amorphous Y43Sr42Si10Li5 oxide by ML-DFT-r2SCAN (remark: a learned potential made the glass) -> formation energy -3.3 eV/atom
Sc8Fe3S13(001) surface (P2/m, #10) by ML-DFT-r2SCAN -> surface energy 0.5 J/m²
CrRh9Mg19Te(101) surface (Pm, #6) by ML-RPBE -> adsorption energy of H by RPBE -0.5 eV
SrYCuSe3(010) surface (Cmcm, #63) by ML-r²SCAN+rVV10 -> surface energy 0.7 J/m²